Properties predicted by machine learning for materials that may not exist (not simulated directly)

Crystal, Method, Remark, CBO (second layer − the first layer) [eV]
"InP0.8125As0.1875/Cd0.5Zn0.5Se interface, (001) orientation, at the in-plane lattice constant of ZnTe", ML-HSE06+SOC, this method failed a lab check, 0.15